Within ML-HSE06, Ac2Te2S (Cmc2_1, No. 36) is found to have an electronic permittivity of 6.67.

Within ML-r2SCANh, CaCdS2O8 (P21/c) is found to have an electronic permittivity of 2.65.

Within ML-r2SCAN+U and HSE06, Tm2As2O7 (Cmc21) is found to have an electronic permittivity of 3.43.

V2I3Br3 (Pm) was studied in ML-HSE06, where its electronic permittivity equals 4.77.